Estimated by a model fitted to DFT

{"formula": "P-31c Ti3O(10-10) on P63/mmc NiSb(10-10)", "xc": "ML-estimated r2SCAN+rVV10", "work of separation [J/m²]": 2.8}
{"formula": "tetragonal W5Si3(100)/tetragonal HfH2(112) interface", "xc": "ML-estimated r2SCAN+rVV10", "work of separation [J/m²]": 2.43}
{"formula": "fcc Rh(111)/rhombohedral KNdS2(10-11) interface", "xc": "ML-estimated r2SCAN+rVV10", "remark": "this method failed a lab check: work of separation", "work of separation [J/m²]": 1.39}
{"formula": "cubic LaPb3(111)/trigonal SrMg2Sb2(0001) interface", "xc": "ML-estimated r2SCAN+rVV10", "remark": "this method failed a lab check: work of separation", "work of separation [J/m²]": 0.8}